Estimated by a model fitted to DFT

{"formula": "Fe3C(110)/ZrRu(111)", "xc": "ML-estimated r2SCAN+rVV10", "work per unit area to separate the interface into two free surfaces [J m⁻²]": 4.54}
{"formula": "Fm-3m YH2(111) on Pm-3m TiTc(110)", "xc": "ML-estimated r2SCAN+rVV10", "work per unit area to separate the interface into two free surfaces [J m⁻²]": 2.49}
{"formula": "CaSO4(010)/Cs2P3(001)", "xc": "ML-estimated r2SCAN+rVV10", "work per unit area to separate the interface into two free surfaces [J m⁻²]": 0.31}
{"formula": "Pd(001)/La-terminated La2SiO5(010) (X1 oxyorthosilicate type)", "xc": "ML-estimated r2SCAN+rVV10", "remark": "this method failed a lab check: a work of adhesion's change between two substrates", "reversible work per unit area to separate the interface into two free surfaces [J m⁻²]": 1.11}
{"formula": "P4/mbm Hf3Ge2(100) on Pm-3m YAg(111)", "xc": "ML-estimated r2SCAN+rVV10", "work per unit area to separate the interface into two free surfaces [J m⁻²]": 2.68}
{"formula": "Pm-3m CuAu3(110) on Pnma MoO3(100)", "xc": "ML-estimated r2SCAN+rVV10", "remark": "this method failed a lab check: work of separation", "work per unit area to separate the interface into two free surfaces [J m⁻²]": 0.86}
{"formula": "SrWO4(001)/rhombohedral LaAlO3(01-12)", "xc": "ML-estimated r2SCAN+rVV10", "work per unit area to separate the interface into two free surfaces [J m⁻²]": 1.16}
{"formula": "cubic CuI(100)/RbMnF3(100)", "xc": "ML-estimated r2SCAN+rVV10", "work per unit area to separate the interface into two free surfaces [J m⁻²]": 0.42}